Machine-learning estimates, not calculations

ML-HSE06 run on wurtzite ZnO in P63mc, P on O's site next to a vacancy of O finished: binding energy (positive = bound) for (P_O–V_O)′ from P_O′ + V_O^× = 0.35 eV
ML-HSE06 run on β-gallium sesquioxide, Ag on the Ga site complexed with C on the O site finished: binding energy (positive = bound) for (Ag_Ga–C_O)^× from Ag_Ga′′ + C_O^•• = 2.44 eV
ML-r2SCAN run on monoclinic zirconium(IV) oxide, Au diffusing interstitially, +2 charge state finished: migration barrier = 3.13 eV
ML-estimated HSE06 run on cubic diindium trioxide, Cl on the O site complexed with a Ni interstitial defect (remark: shallow levels aren't counted) finished: (2+/+) level relative to the valence band maximum = 1.97 eV
ML-estimated HSE06 run on wurtzite gallium mononitride, Cl on the N site complexed with a N self-interstitial finished: binding energy (positive = bound) for (Cl_N–N_i)^••• from Cl_N^•• + N_i^• = -2.45 eV
estimated HSE06 run on alpha-Al2O3 in R-3c, interstitial H next to interstitial N (remark: shallow levels aren't counted) finished: (4+/3+) level relative to the valence band maximum = 0.02 eV
ML-estimated HSE06 run on α-calcium difluoride, Lu on the Ca site complexed with a Ca monovacancy (remark: shallow levels aren't counted) finished: (+/0) level relative to the valence band maximum = 1.33 eV
ML-HSE06 run on cubic diamond (carbon), S on a lattice site complexed with a Li interstitial defect (remark: shallow levels aren't counted) finished: (3+/2+) level relative to the valence band maximum = 0.65 eV